{"compound": "MnFeAsO4", "space_group": "#2", "method": "ML-DFT (r2SCAN)", "highest polar longitudinal frequency [cm-1]": 800}
{"compound": "Mn2TeS5", "space_group": "P21/m", "method": "ML-r2SCAN+rVV10", "cohesive energy [eV/atom]": 3.58}
{"compound": "Ta3VSi2Se10", "space_group": "#141", "method": "ML-r2SCAN+rVV10", "magnetisation [T]": 0.010}
{"compound": "Cu3TePt", "space_group": "#71", "method": "ML-DFT (r2SCAN)", "elastic constant (C12) [GPa]": 69}
{"compound": "ZnAlP3", "space_group": "#34", "method": "ML-hybrid DFT (HSE06)", "reflectance below the gap": 0.236}
{"compound": "Mg2Fe3Si3Ni14", "space_group": "Pmma", "method": "ML-DFT (r2SCAN)", "interband ε2 (2 eV)": 22.9}
{"compound": "IrTeS", "space_group": "#156", "method": "ML-r2SCAN+rVV10", "least unscreened plasma energy over polarisations [eV]": 3.58}
{"compound": "Hf4PdCd3", "space_group": "#123", "method": "ML-DFT (r2SCAN)", "formation energy with spin-orbit coupling [eV/atom]": -0.14}
{"compound": "Rb6CoI8", "space_group": "#166", "method": "ML-r2SCAN+U+rVV10 shifted to the HSE06 gap", "onset of direct absorption at 10 per μm [eV]": 4.36}
{"compound": "AgIn2PSe2", "space_group": "#119", "method": "ML-r2SCAN+rVV10", "distance to the next valence band [eV]": 0.000}
{"compound": "Sr6Mg2Nb7As4P", "space_group": "#14", "method": "ML-DFT (r2SCAN)", "interband ε2 (0.75 eV)": 23.7}
{"compound": "GaTe", "space_group": "C2/m", "system": "interstitial H", "method": "ML-r2SCAN+rVV10, against HSE06's band edges", "defect's deepest level, from the nearer band edge [eV]": 0.75}
{"compound": "Al6CuBiTe10Se2", "space_group": "#5", "method": "ML-r2SCAN with spin–orbit coupling", "valence spin splitting [meV]": 25.63}
{"compound": "Y2Au3Sc2", "space_group": "#63", "method": "ML-DFT (r2SCAN)", "rms Fermi velocity [×10⁵ m/s]": 2.43}
{"compound": "Ru2MgO5", "space_group": "#63", "method": "ML-DFT (r2SCAN)", "reflectance (450 nm) [%]": 22.4}
{"compound": "Ga4AgSe5NO6", "space_group": "#6", "method": "ML-r2SCAN shifted to the HSE06 gap", "efficiency of an ideal solar cell 0.5 μm thick by direct absorption [%]": 12.0}